# Neural-network predictions for materials that may not exist

crystal & functional & remark & result \\
\hline
CaF2-type NiSi₂(111)/matlockite-type BaHBr(001) & ML-r2SCAN+rVV10 with HSE06 band edges & this method failed a lab check & electron barrier 2.2 eV \\
AlSb/Al₀.₇₅Ga₀.₂₅As₀.₀₆₂₅Sb₀.₉₃₇₅ interface, strained to Al₀.₄₃₇₅Ga₀.₅₆₂₅Sb (001) & ML-HSE06 + SOC & this method failed a lab check & electron barrier from the first layer into the second 0.0 eV \\